Estimates for ideal, clean interfaces

Within ML-r2SCAN+rVV10, P213 CoSi(110) on P-4m2 InGaSb2(112) [zincblende (110)] (remark: this method failed a lab check: work of separation) is found to have a work of separation (WoS) of 1.53 J/m2.

a fcc Pt(111)/Chevrel-phase Mo3Te4(01-12) junction was studied in ML-r2SCAN+rVV10, where its work of separation (WoS) equals 1.51 J/m2.